Machine-learning estimates, not calculations

When C on O's site next to Na on Sn's site in α-SnO in P4/nmm is calculated with ML-HSE06, the binding energy (attraction positive) for C_O(+4) + Na_Sn(-1) + 2 h⁺ → C_O–Na_Sn(+5) is 2.3 eV.
We ran ML-estimated HSE06 on a complex of As on the Ge site and substitutional Te on the Ge sublattice in diamond-cubic Ge (remark: shallow levels aren't counted) and found that its thermodynamic +2/+1 level above the valence band is 0.21 eV.
We ran ML-predicted HSE06 on a N interstitial beside C substituting for O in wurtzite ZnO and found that its binding energy (attraction positive) for C_O(+1) + N_i(+1) → C_O–N_i(+2) is 3.07 eV.
We ran ML-estimated HSE06 on Cr(i)(+3) in Hf0.5Zr0.5O2 in hafnia's polar orthorhombic form, with Hf and Zr in alternate (001) planes and found that its long-range migration barrier is 2.71 eV.
We ran estimated HSE06 on Zr on B's site next to a vacancy of B in hexagonal BN and found that its binding energy (attraction positive) for Zr_B(0) + v_B(-2) → Zr_B–v_B(-2) is 4.15 eV.
We ran ML-HSE06 on a complex of the N interstitial and H at an interstitial site at nearest-neighbour separation in fluorite CaF2 (remark: shallow levels aren't counted) and found that its energy of the +1/0 transition below the conduction band bottom is 6.53 eV.
We ran surrogate HSE06 on the nearest-neighbour pair of an interstitial Na atom and the Ca_Ga substitutional defect in monoclinic Ga2O3 and found that its energy released by the reaction Ca_Ga(-1) + Na_i(+1) → Ca_Ga–Na_i(0) is 0.58 eV.
We ran ML-HSE06 on the nearest-neighbour configuration of the Lu_Si substitutional defect and Al substituting for Si in α-quartz SiO2 and found that its complex binding energy with E_F at the conduction band's bottom is -1.21 eV.
We ran estimated HSE06 on the Li_i defect and Ni substituting for W on neighbouring sites in bulk 2H-WS2 and found that its binding energy evaluated at mid-gap is 0.8 eV.
We ran ML-estimated HSE06 on a single Cd atom replacing In and Ti on the In sublattice on neighbouring sites in zinc-blende InP (remark: shallow levels aren't counted) and found that its location of ε(0/-1) above the valence band edge is 1.33 eV.
We ran ML-estimated HSE06 on the N-on-C substitution as a nearest neighbour of the W_C substitutional defect in 4H-SiC in P63mc and found that its pair binding energy at total charge 0 is 0.58 eV.
When one La atom in place of a host Mo atom adjacent to Mg substituting for Mo in bulk 2H-MoS2 is calculated with ML-HSE06 (remark: shallow levels aren't counted), the transition level above valence band (0/-1) is 0.44 eV.
We ran estimated HSE06 on Cl replacing an O atom paired with substitutional Te on the O sublattice in α-Al2O3 (remark: shallow levels aren't counted) and found that its +2/+1 level relative to the VBM is 1.83 eV.
We ran estimated HSE06 on As on the O site paired with a missing O atom in monoclinic HfO2 and found that its fixed-charge binding energy for As_O(-1) + v_O(0) → As_O–v_O(-1) is 0.77 eV.
When Br on interstitial sites with charge +1 in CdTe in F-43m (zinc-blende) is calculated with ML-r2SCAN, the activation energy for migration is 0.58 eV.
When the nearest-neighbour pair of Fe occupying one Al site and substitutional Be on the Al site in wurtzite AlN in P63mc is calculated with estimated HSE06, the reaction energy gain for Be_Al(-1) + Fe_Al(0) → Be_Al–Fe_Al(-1) is 0.11 eV.
When manganese on the gallium site paired with an extra, interstitial nickel atom in wurtzite GaN is calculated with ML-HSE06, the charge-conserving binding energy for Mn_Ga(0) + Ni_i(+1) → Mn_Ga–Ni_i(+1) is 0.91 eV.
When interstitial B with charge -1 in Y2O3 in Ia-3 (bixbyite) is calculated with ML-estimated r2SCAN, the migration energy is 1.96 eV.
When Sn on the Al sublattice as a nearest neighbour of Mn at an interstitial site in zinc-blende AlAs is calculated with ML-HSE06, the complex binding energy with E_F at mid-gap is -0.32 eV.
We ran ML-predicted HSE06 on the N interstitial in the first coordination shell of the Fe interstitial in monoclinic ZrO2 (remark: shallow levels aren't counted) and found that its thermodynamic +6/+5 level above the valence band is 0.53 eV.
We ran estimated HSE06 on Na on Ga's site next to S on As's site in In0.5Ga0.5As, with In and Ga in alternate (001) planes (the real alloy is mostly random) and found that its binding energy (positive if they attract) (Na_Ga(-2) + S_As(+1) → Na_Ga–S_As(-1)) is 1.17 eV.
We ran surrogate hybrid DFT (HSE06) on a complex of a vanadium interstitial and substitutional tin in silicon-I and found that its binding energy E_b ((Sn_Si–vanadiumᵢ) (q = +2) from Sn_Si (q = 0) + vanadiumᵢ (q = +2), energy released on pairing) is 0.13 eV.
We ran ML-predicted r2SCAN on N migration by the interstitial mechanism in SrTiO3 in I4/mcm (tetragonal, charge +5) and found that its hopping barrier for long-range diffusion is 1.74 eV.
We ran ML-HSE06 on Hf on Zn's site next to N on Se's site in sphalerite ZnSe and found that its energy lowering upon pairing, Hf_Zn(+1) + N_Se(-1) → Hf_Zn–N_Se(0) is 0.8 eV.